At the ML-rev-vdW-DF2 level, hexagonal As1 Ba2 Cu1 S3 Sr2 in No. 194 shows an estimated VBM–CBM gap of 0.38 eV.
At the ML-r²SCAN level, tetragonal Ga4 In7 Pt5 Sr1 Y1 in No. 111 shows an estimated VBM–CBM gap of 0.00 eV.
At the ML-r2SCAN+rVV10 level, tetragonal ordered Na0.4Li0.6FeS2 in No. 122 shows an estimated VBM–CBM gap of 1.18 eV.
At the ML-r²SCAN level, TiCoPdSn in I-4m2 shows an estimated VBM–CBM gap of 0.00 eV.